# Output of a DFT surrogate (not first-principles results)

CrCo2Ni in P4/mmm
functional: ML-r2SCAN
ħω_p: 4.39 eV

LaIrSn2 in Cmmm
functional: ML-r²SCAN+rVV10
ħω_p: 3.69 eV

HfCu2Pd4Au2 in P3m1
functional: ML-r2SCAN
ħω_p: 4.41 eV

Tl4RhRu3O14 in R-3m
functional: ML-r2SCAN
ħω_p: 1.43 eV